Estimated by a model fitted to DFT

When cubic TiN(100) on tetragonal CaHCl(001) is calculated with surrogate r2SCAN+rVV10 (remark: this method failed a lab check: work of separation), the interfacial work of separation is 0.38 J/m².
We ran surrogate r2SCAN+rVV10 on trigonal Ag2F(10-10) on cubic Fe3O4(100) and found that its interfacial work of separation is 1.75 J/m².
We ran surrogate r2SCAN+rVV10 on orthorhombic CuTe(001) on tetragonal MnF2(100) (remark: this method failed a lab check: work of separation) and found that its interfacial work of separation is 0.24 J/m².
We ran surrogate r2SCAN+rVV10 on cubic HfRu(100) on NaCl-type LaBi(100) and found that its interfacial work of separation is 3.03 J/m².
When rhombohedral Ga2O3(01-12) on cubic HfO2(110) is calculated with surrogate r2SCAN+rVV10, the interfacial work of separation is 2.1 J/m².
When P63/mmc Ti2InN(0001) on R-3m KNdS2(0001) is calculated with surrogate r2SCAN+rVV10 (remark: this method failed a lab check: work of separation), the interfacial work of separation is 0.54 J/m².
We ran surrogate r2SCAN+rVV10 on P21/m Ta2Se3(10-1) on I-42d CuGaSe2(101) (remark: this method failed a lab check: work of separation) and found that its interfacial work of separation is 0.34 J/m².
When orthorhombic IrSi(101) on trigonal Ta2C(0001) is calculated with surrogate r2SCAN+rVV10, the interfacial work of separation is 4.93 J/m².